Surrogate-model predictions

cubic CaO(100) on a tetragonal HgCdTe$_{2}$(100) [zincblende (110)] substrate was studied in estimated r2SCAN+rVV10, where its work of separation (WoS) equals 0.4 J/m2.